Machine-learning estimates, not calculations

compound & functional & remark & result \\
\hline
ThRh₃(110)/ZrTe₂(0001) junction & estimated r²SCAN+rVV10 & - & work of interfacial separation 1.99 J/m2 \\
WC(101̄0)/Ir₃Ge₇(100) junction & estimated r²SCAN+rVV10 & - & work of interfacial separation 3.02 J/m2 \\
P63/m Nb3Se4(10-10) on Pm-3m YZn(110) & estimated r²SCAN+rVV10 & - & work of interfacial separation 2.02 J/m2 \\
Mo(111)/RhTe(101̄0) junction & estimated r²SCAN+rVV10 & - & work of interfacial separation 2.79 J/m2 \\
P-3m1 NiTe2(0001) on P63/mcm Sc5Ge3(0001) & estimated r²SCAN+rVV10 & - & work of interfacial separation 2.21 J/m2 \\
rhombohedral GeTe(112̄0)/BaF₂(110) junction & estimated r²SCAN+rVV10 & - & work of interfacial separation 0.28 J/m2 \\
Bi(011̄2)/HgCdTe₂(112) [zincblende (110)] junction & estimated r²SCAN+rVV10 & this method failed a lab check: work of separation & work of interfacial separation 0.36 J/m2 \\
GaP(100)/ZnGa₂Te₄(100) junction & estimated r²SCAN+rVV10 & - & work of interfacial separation 1.25 J/m2 \\
F-43m ZnTe(110) on I4/mmm KrF2(101) & estimated r²SCAN+rVV10 & - & work of interfacial separation 1.29 J/m2 \\
P63/mmc NiSb(10-10) on F-43m BN(100) & estimated r²SCAN+rVV10 & this method failed a lab check: work of separation & work of interfacial separation 0.8 J/m2 \\
HfB₂(0001)/CuS(0001) junction & estimated r²SCAN+rVV10 & - & work of interfacial separation 4.55 J/m2 \\
K₂Te(110)/MgTe₂(110) junction & estimated r²SCAN+rVV10 & - & work of interfacial separation 0.42 J/m2 \\
Ba(110) on MgAl2O4(001) (spinel structure) & estimated r²SCAN+rVV10 & this method failed a lab check: a work of adhesion's change between two substrates & work of separation (WoS) 0.5 J/m2 \\
LaMg₂(111)/Ga₄GeO₈(201̄) junction & estimated r²SCAN+rVV10 & this method failed a lab check: work of separation & work of interfacial separation 1.33 J/m2 \\
Nb₃Se₄(101̄0)/Ta₂N(101̄0) junction & estimated r²SCAN+rVV10 & - & work of interfacial separation 1.98 J/m2 \\
YF₃(010)/Pt(001) interface & estimated r²SCAN+rVV10 & this method failed a lab check: a work of adhesion's change between two substrates & work of separation (WoS) 0.45 J/m2 \\
Rb₂PtCl₆(111)/CaMg₂Bi₂(0001) junction & estimated r²SCAN+rVV10 & - & work of interfacial separation 0.61 J/m2 \\
NbC(110)/Pt₃Sn(111) interface & estimated r²SCAN+rVV10 & this method has passed no lab check, and failed one on pairs that react & work of separation (WoS) 3.83 J/m2 \\
PbSe(100)/YNiBi(100) junction & estimated r²SCAN+rVV10 & - & work of interfacial separation 1.54 J/m2 \\
BP(100)/ZnF₂(100) junction & estimated r²SCAN+rVV10 & - & work of interfacial separation 1.02 J/m2 \\
Gd₂Sn₂O₇(110)/AlSb(110) junction & estimated r²SCAN+rVV10 & - & work of interfacial separation 0.94 J/m2 \\
NaF(100)/ZnF₂(100) junction & estimated r²SCAN+rVV10 & - & work of interfacial separation 0.57 J/m2 \\
Imm2 Cu2GeTe3(010) on P63/mmc Os(0001) & estimated r²SCAN+rVV10 & - & work of interfacial separation 2.23 J/m2 \\
FeAs₂(101)/Ba₂SnO₄(001) junction & estimated r²SCAN+rVV10 & - & work of interfacial separation 0.74 J/m2 \\
Ta₂Se(001)/Hf₅Te₄(110) junction & estimated r²SCAN+rVV10 & - & work of interfacial separation 0.57 J/m2 \\
Ba₅Sb₄(100)/CdTe(100) junction & estimated r²SCAN+rVV10 & - & work of interfacial separation 1.36 J/m2 \\
V₃B₂(100)/V₂AlC(0001) junction & estimated r²SCAN+rVV10 & - & work of interfacial separation 5.21 J/m2 \\
Hf₃AlN(001)/Ba₃P₁₄(010) junction & estimated r²SCAN+rVV10 & this method failed a lab check: work of separation & work of interfacial separation 2.28 J/m2 \\
Be(0001)/Ti₃InN(110) junction & estimated r²SCAN+rVV10 & - & work of interfacial separation 3.57 J/m2 \\
I4/mmm TiAl3(001) on P21/c XeF4(10-2) & estimated r²SCAN+rVV10 & this method failed a lab check: work of separation & work of interfacial separation 6.45 J/m2 \\
YB₂(101̄0)/HfC(100) junction & estimated r²SCAN+rVV10 & - & work of interfacial separation 5 J/m2 \\
Imma Zn2SnO4(100) [spinel (110)] on F-43m ScNiSb(110) & estimated r²SCAN+rVV10 & - & work of interfacial separation 2.42 J/m2 \\